Surrogate-model predictions

ML-predicted r²SCAN+rVV10 gives LaOF(101)/GaAs(111)A an ideal work of separation (W<sub>sep</sub>) of 1.07 J/m2.
ML-predicted r²SCAN+rVV10 gives Pt3Sn(111) on Ru-ended RuSi(111) (caesium chloride structure) (remark: this method has passed no lab check, and failed one on pairs that react) a separation work of 3.1 J/m2.